This document contains no calculations or measurements, only machine-learned estimates of what each named method would give. Some random noise has been added.

The surrogate r2SCAN result for the energy of segregation (dopant at the optimal interface site minus dopant in the semiconductor) of a single N atom replacing Si sitting between the Er (hcp) film and the Si(110) surface (remark: an idealized interface) is -3.3 eV.
Entry for the In(101)/V-ended aluminium diboride-type VB2(0001) junction incorporating C impurities at 5.8e14 cm⁻² (remark: not checked against measurements): surrogate r2SCAN relaxed work of separation (impurity left on the energetically preferred surface) = about 2.0 J/m2.
Based on surrogate HSE06, the pairwise binding energy for zinc-blende GaSb containing an interstitial Zn atom and substitutional W on the Ga site as nearest neighbours (remark: all defects neutral) is estimated at 1.52 eV.
The surrogate r2SCAN relaxed separation energy per unit area for the Ag(001)-on-ζ-Fe2N-type Mo2C(111) interface carrying 7.1 atoms/nm² of Cr (remark: not checked against measurements) is 2.34 J/m2.
In surrogate HSE06, the binding energy (energy released when two neutral defects form a neutral pair) associated with a defect pair in SiGe (F-43m) with one Zr atom in an interstitial position next to substitutional In on the Ge site is 1.6 eV.
The surrogate HSE06 functional places the binding energy (neutral pair relative to its separate neutral parts, positive if bound) for Si (Fd-3m) with one Cl atom in an interstitial position sitting right next to the Sc interstitial at 1.3 eV.
According to surrogate HSE06, the defect-pair binding energy (all species neutral, positive for attraction) for the nearest-neighbour pair of one O atom in an interstitial position and interstitial W in Ge equals 0.5 eV.
This section concerns the first-neighbour pair formed by the Sb_B substitutional defect and Ag on the B sublattice in BN (P63/mmc), whose pair binding strength (energy by which the neutral pair lies below its separate neutral constituents) in surrogate HSE06 is about 3.7 eV.
Checked the surrogate r2SCAN film-substrate work of separation (including relaxation, with the impurity remaining on the surface where it is more stable) for an overlayer of Cu(111) on β-gallia-type Ga2O3(100) with 1.1e15 F atoms per square centimetre at the buried interface (remark: not checked against measurements) and got 0.4 J/m2.
The surrogate r2SCAN data give the segregation energy (final minus initial energy as the dopant leaves the semiconductor interior for the best interface site) for the ErSi/Si(110) heterointerface hosting substitutional Sb (remark: an idealized interface) as -0.89 eV.
